Every entry in this file is a machine-learned estimate of what the listed functional would return, not a calculated or measured result. Some random noise has been added.

The ML-estimated HSE06 data give the pair binding strength (energy by which the neutral pair lies below its separate neutral constituents) for Mg at a site normally held by La adjacent to one Cl atom in place of a host O atom in rhombohedral LaAlO3 as about 5.7 eV.
If you need the defect-pair binding energy for a pair of adjacent defects in rhombohedral LaAlO3 comprising As at a site normally held by Al and substitutional vanadium on the La site (remark: all defects neutral), ML-estimated HSE06 gives 1.5 eV.
Density functional theory with ML-estimated r2SCAN puts the interfacial segregation energy for Sb at a site normally held by Si located at the Si(001)/ZrGe boundary (remark: an idealized interface) at -0.80 eV.
Here the association energy (energy released on pairing, with all species neutral) for the nearest-neighbour configuration of As occupying one Sb site and interstitial Ag in GaSb is given by ML-estimated HSE06 as 0.23 eV.
The interfacial work of separation (both surfaces relaxed, impurity retained by the one that binds it more strongly) for Rh(111)/SiO2(111) (α-cristobalite structure) with B at 3/4 monolayer coverage between film and substrate (remark: not checked against measurements), according to ML-estimated r2SCAN, is 1.3 J/m2.
For a film of Cu(111) on ZnTiO3(0001) (ilmenite structure) with 0.08 ML of F at the interface (remark: this method failed a lab check: a work of adhesion's change between two substrates), ML-estimated r2SCAN+rVV10 gives the relaxed film-substrate work of separation as 1.1 J/m².
